Crystal & Space group & System & Theory & Remark & Result \\
\hline
orthorhombic Lu3GeSe2 & Immm, orthorhombic & - & ML-r2SCAN meta-GGA & - & intrinsic resistivity at 300 K 20 micro-ohm cm \\
orthorhombic Y2S5B4 (010) & Fmmm, orthorhombic & - & an ML model of the study of adsorption in HSE06+D4 (starting from r2SCAN's structures) & - & NH3 adsorption energy (HSE06+D4) -1.5 eV \\
TlRu2O2Cl7 & P-1 & - & ML-r2SCAN+U+rVV10 & - & bulk modulus 23 GPa \\
junction between La0.5Y0.5Al0.5In0.5O3 and Y0.5Bi0.5GaO3, strained to SrTiO3 (001) & - & - & an ML model of a dielectric-dependent hybrid + SOC & this method failed a lab check & band offset VBM(La0.5Y0.5Al0.5In0.5O3) − VBM(Y0.5Bi0.5GaO3) -1.1 eV \\
hexagonal LiNi3B2 & P6222, hexagonal & - & ML-r2SCAN meta-GGA & - & ΔHf -0.3 eV/atom \\
amorphous Ge38Ga22S40 & - & - & ML-r2SCAN+D3 & a learned potential made the glass & predicted Eg excluding tail states 1.6 eV \\
junction between AlGaN (Al content 18.75%) and In0.125Al0.5Ga0.375N, strained to AlN (0001) & - & - & ML-HSE06 + SOC & this method failed a lab check & band offset CBM(In0.125Al0.5Ga0.375N) − CBM(Al0.1875Ga0.8125N) -0.1 eV \\
monoclinic InGaTe3 & Cc, monoclinic & - & an ML model of a calculation of effective masses (r2SCAN on HSE06's structure, without spin-orbit coupling) & - & average hole effective mass 0.5 m0 \\
crystalline CrNb/a-ZrO2 interface, with 2 interfacial O atoms per nm² & - & - & ML-r2SCAN meta-GGA & a learned potential made the glass & unrelaxed work of adhesion 3.5 J/m2 \\
BaSn2S3 & P21/m & interstitial Ag & an ML model of the study of a defect (r2SCAN+rVV10, against HSE06's band edges) & further charges may be stable & energy of formation of the defect with the Fermi energy at the gap centre, in the growth limit that favours it 0.9 eV \\
orthorhombic WAlCu (010) & Cmcm, orthorhombic & - & ML-r2SCAN meta-GGA & - & electron work function 4.6 eV \\
trigonal Mg3Mn16CuPd8Au24 & P3m1, trigonal & - & ML-r2SCAN meta-GGA & - & plasma frequency ωp 4.4 eV \\